* HfIr3H in P4mm: ML-DFT (r2SCAN) plasma frequency ωp 5.3 eV
* La2AgGa3Pt4 in C2/c: ML-DFT (r2SCAN) plasma frequency ωp 3.6 eV
* La2PdV3Si4 in P-4m2: ML-DFT (r2SCAN) plasma frequency ωp 1.6 eV
* Ca2Pd3PtSn4 in P-4m2: ML-DFT (r2SCAN) plasma frequency ωp 5.0 eV
* Ba3Ni3Ga8 in Immm: ML-DFT (r2SCAN) plasma frequency ωp 2.9 eV
* Y8SiAs5 in I-4: ML-r2SCAN+rVV10 plasma frequency ωp 1.9 eV
* La9MgCo4Pb3 in P21/m: ML-DFT (r2SCAN) plasma frequency ωp 1.5 eV
* LiPd2Ga in P63/mmc: ML-DFT (r2SCAN) Drude plasma frequency calculated with r2SCAN 6.6 eV
* Y2Ni2Zn in Immm: ML-DFT (r2SCAN) plasma frequency ωp 4.0 eV
* Hf3Mg3Ni4Ir2Ru3Pt9 in F-43m: ML-DFT (r2SCAN) plasma frequency ωp 2.7 eV
* WMoRh in Fddd: ML-DFT (r2SCAN) plasma frequency ωp 5.1 eV
* Sr3Bi2Au4 in C2/m: ML-DFT (r2SCAN) plasma frequency ωp 3.1 eV
* La5Sn3 in P63/mcm: ML-DFT (r2SCAN) plasma frequency ωp 1.5 eV
* Mn2CoTi in P4/mmm: ML-DFT (r2SCAN) plasma frequency ωp 3.9 eV
* La2Be2In3Ga in Pmm2: ML-DFT (r2SCAN) plasma frequency ωp 3.1 eV
* Sr2CaZn9Bi3Pd in C2/m: ML-DFT (r2SCAN) plasma frequency ωp 3.3 eV
* Pu3Mg in Pca21: ML-DFT (r2SCAN) plasma frequency ωp 1.5 eV
* Y24Mg9Sc2 in Fmmm: ML-DFT (r2SCAN) plasma frequency ωp 1.5 eV
* TiTa6Re5 in P4/mmm: ML-DFT (r2SCAN) plasma frequency ωp 5.0 eV
* Ag4ZnAl3 in I4/mmm: ML-DFT (r2SCAN) plasma frequency ωp 7.6 eV
* BaAu2P in I-4m2: ML-r2SCAN+rVV10 plasma frequency ωp 3.3 eV
* VPtRhZn in P31m: ML-DFT (r2SCAN) plasma frequency ωp 2.8 eV
* Zr6GeZn5 in Immm: ML-DFT (r2SCAN) plasma frequency ωp 2.5 eV
* Ca2ZnSn in Fm-3m: ML-DFT (r2SCAN) plasma frequency ωp 2.0 eV
* ordered Sr0.25Ca0.75Sb in P4bm: ML-DFT (r2SCAN) Drude plasma frequency calculated with r2SCAN 3.4 eV
* Co8NiGe in Cm: ML-DFT (r2SCAN) plasma frequency ωp 4.9 eV
* Co6InAs4 in P-6m2: ML-DFT (r2SCAN) plasma frequency ωp 1.8 eV
* Zr4In2SiO in P-3m1: ML-DFT (r2SCAN) plasma frequency ωp 3.0 eV
* FePt5S in P4/mmm: ML-DFT (r2SCAN) plasma frequency ωp 2.5 eV
* VW2MoCr in P21/m: ML-DFT (r2SCAN) plasma frequency ωp 5.4 eV
* CrNiIr2 in Pmmm: ML-DFT (r2SCAN) plasma frequency ωp 5.2 eV
* Ca6Cu2Sn7 in C2/m: ML-DFT (r2SCAN) plasma frequency ωp 3.0 eV